Output of a DFT surrogate for materials that may not exist (not first-principles results)

At the ML-r2SCAN meta-GGA level, InPO4 (space group I41) shows a r2SCAN high-frequency relative permittivity of 2.9.
At the ML model of a dielectric-dependent hybrid + spin-orbit coupling level, β-Al0.25In0.5Ga1.25O3/β-Al1.5Ga0.5O3 on β-Ga2O3(−201) (remark: this method failed a lab check) shows an Ec(β-Al₁.₅Ga₀.₅O₃) - Ec(β-Al₀.₂₅In₀.₅Ga₁.₂₅O₃) of 1.3 eV.